Machine-learning estimates, not calculations

Ru(0001)/RbHoS2(10-14)
functional: ML-r2SCAN+rVV10
remark: this method failed a lab check: work of separation
separation work: 1.5 J m-2

Be2C(111)/AgGaSe2(103)
functional: ML-r2SCAN+rVV10
separation work: 0.6 J m-2

Sn(100) on SiO2(101) (α-cristobalite structure)
functional: ML-r2SCAN+rVV10
remark: this method failed a lab check: a work of adhesion's change between two substrates
ideal work of separation (W_sep): 0.26 J m-2

P6322 Ni3N(0001) on P63/mmc SrAgP(10-10)
functional: ML-r2SCAN+rVV10
remark: this method failed a lab check: work of separation
separation work: 2.01 J m-2

ZrNi3(10-10)/cubic C(111)
functional: ML-r2SCAN+rVV10
remark: this method failed a lab check: work of separation
separation work: 4.94 J m-2

LaSF(001)/SrAgP(10-10)
functional: ML-r2SCAN+rVV10
separation work: 0.54 J m-2

ScSi(111)/HfRu(100)
functional: ML-r2SCAN+rVV10
separation work: 4.29 J m-2

LiGa(111)/Ga4GeO8(20-1)
functional: ML-r2SCAN+rVV10
remark: this method failed a lab check: work of separation
separation work: 0.9 J m-2

NbSb2(20-1)/Pd(110)
functional: ML-r2SCAN+rVV10
separation work: 2.96 J m-2

B(01-12)/ZnO2H2(101)
functional: ML-r2SCAN+rVV10
separation work: 1.91 J m-2

I4/mcm W2B(001) on P4/mbm V3B2(201)
functional: ML-r2SCAN+rVV10
separation work: 6.08 J m-2

Pt2Ge3(201)/TaNi2(001)
functional: ML-r2SCAN+rVV10
separation work: 3.48 J m-2